According to ML-r²SCAN, the neutral V(O) defect in Zr7Sr2O16 (No. 148) (under oxygen-rich conditions) has a formation energy before relaxation of 6 eV.